Estimated by a model fitted to DFT

One Cu atom in an interstitial position directly beside a vacancy left by a missing O atom in monoclinic HfO2 was studied in ML-estimated HSE06 (remark: shallow levels aren't counted), where its transition level above valence band (0/-1) equals 4.93 eV.
A single Ca atom replacing Zr and S at a site normally held by O on neighbouring sites in m-ZrO2 was studied in ML-predicted HSE06 (remark: shallow levels aren't counted), where its transition level above valence band (+4/+2) equals 1.44 eV.
A complex of substitutional I on the O sublattice and Si replacing an Al atom in α-Al2O3 was studied in ML-HSE06 (remark: shallow levels aren't counted), where its +3/+2 ionization level above the VBM equals 0.24 eV.
A Si atom occupying a C site next to a Fe_i interstitial in 4H-SiC was studied in ML-estimated HSE06 (remark: shallow levels aren't counted), where its +1/0 level, VBM-referenced equals 2.32 eV.
The nearest-neighbour pair of one F atom in place of a host O atom and substitutional Cu on the In site in bixbyite In2O3 was studied in estimated HSE06 (remark: shallow levels aren't counted), where its position of the 0/-1 level above the VBM equals 1.43 eV.
Within ML-HSE06, the Sn_Mo substitutional defect and the C_S substitutional defect side by side in 2H-MoS2 (P63/mmc) (remark: shallow levels aren't counted) is found to have a transition level for -1/-2 relative to the VBM of 0.81 eV.
Within ML-estimated HSE06, a vacancy left by a missing As atom and the In vacancy side by side in CuAu-I ordered InGaAs2 (P-4m2) (an ordered alloy) (remark: shallow levels aren't counted) is found to have a transition level above valence band (0/-2) of 0.56 eV.
Within surrogate HSE06, a complex of silicon on the arsenic site and a N_i interstitial in zinc-blende GaAs (remark: shallow levels aren't counted) is found to have a thermodynamic charge transition level (-1/-2) from the valence band of 1.22 eV.
Within ML-estimated HSE06, Ti on the Si sublattice in the first coordination shell of the Y_Si substitutional defect in beta-Si3N4 (remark: shallow levels aren't counted) is found to have a ε(-1/-2) above the valence band maximum of 4.27 eV.
N on O's site next to interstitial Cl in MgO (Fm-3m) was studied in ML-estimated HSE06 (remark: shallow levels aren't counted), where its transition level above valence band (+2/+1) equals 0.69 eV.
Within ML-estimated HSE06, the Sc_Ca-Mn_i complex in CaF2 (Fm-3m) (remark: shallow levels aren't counted) is found to have a 0/-1 level relative to the VBM of 8.62 eV.
Zinc on the aluminum site beside a carbon atom occupying an aluminum site in wurtzite AlN was studied in ML-predicted HSE06 (remark: shallow levels aren't counted), where its -3/-4 level relative to the VBM equals 5.59 eV.